Formula  Symmetry  Theory  Static k value
hexagonal Ca$_5$Hf$_3$SiTe$_3$O$_{22}$  P$\bar{6}$m2  ML-r2SCAN, with HSE06's ε∞  13.0
monoclinic CsBeVS$_3$  C2/c  ML-r2SCAN and HSE06  9.2
SrCaMnNbO6  I-4m2  ML-r2SCAN and HSE06  39.9
SnDy₂Te₄  No. 10  ML-HSE  36.0
tetragonal Al$_3$Ga$_4$BP$_8$  P$\bar{4}$m2  ML-r2SCAN and r2SCAN+rVV10  10.6
monoclinic Sr$_2$ZrGeSi$_2$O$_{10}$  P2$_1$/c  ML-HSE  12.0
rhombohedral HfSeS  R3m  ML-r²SCAN  27.2
trigonal ordered LaIn$_{0.25}$Ga$_{0.75}$N$_2$  P3$_1$21  ML-HSE  27.8
Sm3MnAlS7  P63  ML-r2SCAN and HSE06  16.0
tetragonal HgBe$_4$Ge$_5$As$_{10}$  I$\bar{4}$  ML-r2SCANh  13.1
monoclinic CsInP$_2$O$_7$  P2$_1$/c  ML-r2SCAN+D4  6.9
monoclinic FrCsLi$_2$SiO$_4$  C2/c  ML-PBEsol+U  11.0
RbAgS3  C2/c  ML-r²SCAN  8.2
KNaTiF6  Pna21  ML-r²SCAN  6.7
triclinic Y$_4$Ga$_2$O$_9$  P$\bar{1}$  ML-HSE  12.9
monoclinic K$_2$Er$_2$Y$_2$TeO$_{10}$  P2$_1$/c  ML-r²SCAN  12.3